Estimated by a model fitted to DFT

Crystal	Symmetry	System	Functional	Remark	Result
baddeleyite (ZrO2)	-	Sc in place of one Zr atom paired with a Be atom at an interstitial site	estimated HSE06	shallow levels aren't counted	transition level above valence band (+1/-1) 4.55 eV
polar orthorhombic HfO2	-	La substituting for Hf next to substitutional P on the Hf sublattice	surrogate HSE06	shallow levels aren't counted	location of ε(+1/0) above the valence band edge 0.78 eV
beta-Ga2O3	C2/m	Ta_Ga-Cl_i pair	ML-HSE06	shallow levels aren't counted	+1/0 level, VBM-referenced 3.66 eV
quartz (SiO2)	P3221	nearest-neighbor pair of a potassium atom at an interstitial site and phosphorus in place of one oxygen atom	surrogate HSE06	shallow levels aren't counted	ε(+1/0) referenced to the valence band edge 2.96 eV
ZB GaAs	-	nearest-neighbor pair of an extra, interstitial Ni atom and an extra, interstitial H atom	estimated HSE06	shallow levels aren't counted	energy of the +1/-1 transition above the valence band top 0.82 eV
Hf0.5Zr0.5O2 in hafnia's polar orthorhombic form, with Hf and Zr in alternate (001) planes	-	Be on Hf's site next to C on Hf's site	estimated HSE06	shallow levels aren't counted	-4/-6 ionization level above the VBM 5.3 eV
diamond	-	Au_C-Mg_C pair	surrogate HSE06	shallow levels aren't counted	E(-2/-3) − E_VBM 5.2 eV
2H-AlN	-	As on N's site next to interstitial Na	surrogate HSE06	shallow levels aren't counted	transition level above valence band (+4/+3) 0.09 eV
zinc-blende BN	-	nearest-neighbor pair of substitutional Mo on the B sublattice and substitutional La on the B sublattice	surrogate HSE06	shallow levels aren't counted	transition level above valence band (+1/0) 3.81 eV
cubic InP	F-43m	nearest-neighbour pair of Se occupying one P site and Hf occupying one In site	ML-predicted HSE06	shallow levels aren't counted	+2/0 charge-state transition energy above the VBM 1.34 eV
periclase (MgO)	-	complex of substitutional Hf on the Mg sublattice and an O vacancy	ML-predicted HSE06	shallow levels aren't counted	position of the +2/+1 level above the VBM 4.83 eV
4H-SiC	P63mc	Be_Si-Sn_C pair	ML-predicted HSE06	shallow levels aren't counted	thermodynamic charge transition level (+3/+2) from the valence band 0.1 eV
SiGe, ordered as zinc blende (the real alloy is random)	-	extra H atom between lattice sites next to the Al-on-Si substitution	estimated HSE06	shallow levels aren't counted	location of ε(0/-2) above the valence band edge 0.99 eV
zircon, ZrSiO4	-	nearest-neighbor pair of interstitial Be and Ga on the Zr site	surrogate HSE06	shallow levels aren't counted	-1/-3 charge-state transition energy above the VBM 6.35 eV
α-Al2O3	-	La_Al-Nb_Al complex	estimated HSE06	shallow levels aren't counted	+3/+2 level, VBM-referenced 0.14 eV
bixbyite In2O3	-	Mo substituting for In and P on the In sublattice side by side	ML-HSE06	shallow levels aren't counted	energy of the +5/+4 transition above the valence band top 1.18 eV
wurtzite GaN	-	complex of a single Cl interstitial and the As-on-Ga substitution at nearest-neighbour separation	estimated HSE06	shallow levels aren't counted	ε(+1/0) above the valence band maximum 2.58 eV
crystalline InGaZnO4, with Ga and Zn ordered in rows	-	La on Ga's site next to interstitial O	ML-estimated HSE06	shallow levels aren't counted	ε(+2/+1) referenced to the valence band edge 0.32 eV
β-Si3N4	-	single Lu atom replacing Si as a nearest neighbour of Zr at a site normally held by Si	ML-estimated HSE06	shallow levels aren't counted	transition level for +1/0 relative to the VBM 0.31 eV
fluorite CaF2	-	Cu_i-Li_i complex	surrogate HSE06	shallow levels aren't counted	transition level above valence band (+2/0) 7.16 eV
bixbyite Sc2O3	-	O_Sc-Sr_Sc complex	ML-HSE06	shallow levels aren't counted	transition level above valence band (+1/0) 1.08 eV
romarchite (SnO)	-	complex of substitutional Zr on the Sn site and Si occupying one O site at nearest-neighbour separation	ML-predicted HSE06	shallow levels aren't counted	transition level above valence band (+4/0) 0.33 eV
silicon	-	complex of a Mn atom at an interstitial site and a Si_i interstitial	surrogate HSE06	shallow levels aren't counted	0/-1 charge-state transition energy above the VBM 1.13 eV
quartz-type GeO2	-	1NN complex of S at a site normally held by O with substitutional N on the O site	surrogate HSE06	shallow levels aren't counted	0/-1 level, VBM-referenced 3.56 eV